Crystal; Space group; Case; Theory; Remark; Result
amorphous In59Al19Sn15Mg7 oxide; -; -; ML-DFT (r2SCAN); a learned potential made the glass; static dielectric constant 14.3
RbNb2PTe10; Pc; -; ML-HSEsol; -; static dielectric constant 17.4
film of In4Se3(010) on CuGaSe2(110); -; -; ML-r2SCAN+rVV10; this method failed a lab check; work of separation 0.34 J/m²
Tb2O2Se; I4/mmm; -; ML-r2SCAN+rVV10; -; mean lattice thermal conductivity with one isotope of each element at 300 K by the Boltzmann equation in r2SCAN 8.6 W/(m K)
zinc blende InN; -; (100) surface plane; ML-DFT (LDA); -; ionization potential 4.94 eV
Mg2Al3AsS8; R-3m; -; ML-r2SCAN and HSE06; -; static dielectric constant 15.0
SiAs4O12; Cmmm; Al on the Si site (Al(Si)), under the most favorable growth conditions for the defect; ML-r2SCAN with HSE06 band edges; further charges may be stable; formation energy with Fermi level in mid gap 0.46 eV
glassy Ge–Sb–Se (31 at.% Ge, 22 at.% Sb and 47 at.% Se); -; -; ML-r2SCAN+rVV10; a learned potential made the glass; formation energy -0.10 eV/atom
a-SiO2/a-HfO2 heterostructure with a ternary oxide interlayer of 75 cation% Na and 25 cation% Ga; -; -; ML-DFT (r2SCAN); "a learned potential made the glass; this method failed a lab check; the HfO2 is largely crystalline"; threshold shift -1.212 V
Cu3CdZn2GeSiTe8; P2; -; ML-hybrid DFT (HSE06); -; estimated band gap 0.09 eV
Ac2PbSe2S2; I-42d; temperature: 300; ML-r2SCAN+rVV10; -; mean lattice thermal conductivity with one isotope of each element at 300 K by the Boltzmann equation in r2SCAN 1.09 W/(m K)
C19H16N2OS; P1; -; ML-r2SCAN+rVV10; -; bulk modulus 11.9 GPa